Properties predicted by machine learning for real and hypothetical materials (not simulated directly):

When triclinic Au2Pd24In4Al3Sc15 (P1, no. 1) is calculated with ML-DFT (r2SCAN), the formation energy from the elements is -0.91 eV atom⁻¹.

We ran ML-r2SCAN0 on monoclinic BiLa4SbO4 (C2/m, no. 12) and found that its formation energy from the elements is -3.01 eV atom⁻¹.

When LuZnBe(PO4)F4 (Cm) is calculated with ML-DFT (r2SCAN), the formation energy from the elements is -3.10 eV atom⁻¹.

When orthorhombic CuYS2 (P2_12_12_1, no. 19) is calculated with ML-DFT (r2SCAN), the formation energy from the elements is -1.57 eV atom⁻¹.